Surrogate-model predictions

gallium mononitride (GaN), Cd on the Ga site neighboring Na on the Ga site
functional: ML-estimated HSE06 hybrid DFT
remark: shallow levels aren't counted
E(-1/-2) - E_VBM: 1.05 eV

monoclinic zirconium oxide [#14], Li on the Zr site neighboring N on the O site
functional: ML-predicted HSE06 hybrid DFT
remark: shallow levels aren't counted
E(0/-1) - E_VBM: 2.65 eV

elemental silicon (Si), Cr at an interstitial site neighboring Mn at an interstitial site
functional: ML-estimated HSE06 hybrid DFT
remark: shallow levels aren't counted
E(+2/+1) - E_VBM: 0.37 eV

tetragonal SrTiO3 [I4/mcm], Hf on Sr's site next to Si on Sr's site
functional: ML-estimated HSE06 hybrid DFT
remark: shallow levels aren't counted
E(+1/0) - E_VBM: 3.35 eV